Estimates, from a fitted model

For each compound: ML-estimated bulk modulus B [GPa]; ML-estimated formation enthalpy [eV/atom]
Ca2Sb2MoO10: 99 -2.29
In2CrCo5Ge2: 161 -0.11
TiCuF6: 16.3 -2.95
NdN2: 137 -1.04
La3ZnInS7: 57 -1.87
Pb3S15Rh7: 87 -0.52
CsGaO2: 69 -2.12
Y3TiHf7: 77 -0.07
Al12Fe3Pd: 120 -0.33
Eu2P2AuO: 74 -1.62
GaH: 23.9 0.00
CuSnO3: 90 -1.44
CrCoPd: 171 -0.01
Rb(FeSb3)4: 83 -0.13
Sr5ZnSbAsN2: 52 -0.95
CrAgTe2 (space group P-3m1): 45.7 -0.32